compound; space group; functional; remark; result
Zn0.875Mg0.125S0.0625Te0.9375/In0.1875Al0.75Ga0.0625As0.8125Sb0.1875, (110) orientation, at the in-plane lattice constant of InAs; -; ML-HSE06 + SOC; this method failed a lab check; conduction band offset ΔEc (positive if lower in Zn0.875Mg0.125S0.0625Te0.9375) -0.63 eV
ThOPo; P4/nmm, no. 129; ML-r2SCAN meta-GGA; -; shear modulus G 34.9 GPa
TlAg7Gd8S16; Cc, no. 9; ML-r2SCAN meta-GGA; -; electronic contribution to the dielectric constant from r2SCAN 7.51
TbIrSi; Pnma, no. 62; ML-r2SCAN meta-GGA; 4f levels left out; estimated energy band gap 0.00 eV